Q: What does ML-r²SCAN on a learned potential's paths give for Al migration by the vacancy mechanism in WAl3 (space group P63/mmc) (path: the easiest)?
A: The E_mig is 0.63 eV.

Task: estimate the ML-r²SCAN on a learned potential's paths result for v_B migration in BDyFe (space group P4/nmm) (path: the easiest).
Answer: E_mig 2.79 eV

Task: estimate the ML-r²SCAN+rVV10 on a learned potential's paths result for In migration by the vacancy mechanism in KInP2S7 (space group C2) (charge: 2, path: the easiest).
Answer: E_mig 1.08 eV

Q: What does ML-HSE06 on a learned potential's paths give for v_O migration in Al2BIn21O36 (space group Pmm2) (ion charge: -2, path: the easiest)?
A: The E_mig is 0.93 eV.

Q: What does ML-HSE06 on a learned potential's paths give for v_Ba migration in BaCu2O3 (space group Cmmm) (ion charge: 2, path: the easiest)?
A: The E_mig is 2.25 eV.

Q: What does ML-r²SCAN on a learned potential's paths give for Rh diffusing interstitially in La3PdRh (space group P2_1/c) (path: the easiest)?
A: The E_mig is 0.65 eV.

Q: What does ML-r²SCAN on a learned potential's paths give for Va_V migration in AlMgO4V (space group Cmcm) (ion charge: 2, path: the easiest)?
A: The E_mig is 1.75 eV.

Task: estimate the ML-HSE06 on a learned potential's paths result for v_S migration in Cu2S3Zr (space group C2/m) (ion charge: 2, path: the easiest).
Answer: E_mig 1.17 eV